ML estimates for materials that may not exist (not calculations)

ML-r2SCAN with HSE06 band edges run on Ta2B on a diamond(100) substrate (remark: this method failed a lab check) finished: electron barrier = 4.0 eV
ML-r2SCAN with HSE06 band edges run on WIr on AlGaN2(10-10) (remark: this method failed a lab check) finished: electron barrier = 2.0 eV
ML-r2SCAN with HSE06 band edges run on Zr2Ni on an AlGaN2(0001) substrate (remark: this method failed a lab check) finished: electron barrier = 0.9 eV
ML-r2SCAN with HSE06 band edges run on YNi5 on a Si(110) substrate, with Be segregated at the interface (remark: this method failed a lab check) finished: electron barrier = 0.5 eV
ML-r2SCAN with HSE06 band edges run on ErPt2 on a 4H-SiC(000-1) substrate (remark: this method failed a lab check; 4f levels left out) finished: electron barrier = 1.1 eV
ML-r2SCAN with HSE06 band edges run on Hf2Pd on Si(001), with segregated Ba (remark: this method failed a lab check) finished: electron barrier = 0.2 eV
ML-r2SCAN with HSE06 band edges run on RhO2 on a β-Ga2O3(010) substrate (remark: this method failed a lab check) finished: electron barrier = 1.7 eV
ML-r2SCAN with HSE06 band edges run on FeB4 on an InGaP2(110) substrate (remark: this method failed a lab check) finished: electron barrier = 0.7 eV